Estimates, from a fitted model

For each compound: ML-estimated Debye temperature [K]; ML-estimated bulk modulus B [GPa]; ML-estimated hardness H [GPa]; ML-estimated average atomic volume [Å³]
CrFe0.3Mn0.7O3: 580 195 13 10.02
SrAs: 252 45.8 2.8 30.7
TbHf2Mg3NiRh2: 250 92 5.8 19.06
La5VPd (space group Cmcm): 146 36.3 1.5 30.7
Ni0.85Ta0.2V1.8Se4: 270 82 4.0 18.04
Bi2Ge2I2O: 139 28.9 1.3 29.6
LaNi2P0.27Ge1.73: 322 114 5.5 16.99
Zr3Te: 225 106 4.7 22.3
LaPSe2S2: 229 39.7 2.1 25.7
HfWSb (space group F-43m): 295 165 6.4 19.24
Ga2SiO5: 603 147 10 11.00
Rb0.7Ag0.3: 87.7 5.9 0.26 54.8
LiBiO (space group Fddd): 199 45.9 2.3 17.43
Cu5O3: 209 113 2.3 12.59
O0.2Se0.8: 156 13.3 1.1 25.0
HfInAu: 271 121 4.7 21.6
LaSb12Mo4 (space group Im-3): 271 92 4.2 23.7
GdPbCu4: 255 93 3.1 16.48
GePtS: 360 171 10 16.77
Pt7Au2: 223 257 1.4 15.31
ZrNbInBi4Pd2: 165 78 2.7 23.7
TaTiFe3Nb: 383 214 12 13.96
Sc2Ni0.56Y0.44: 270 61 2.6 22.6
MnAgAuGeS4 (space group C2): 208 58 2.1 21.7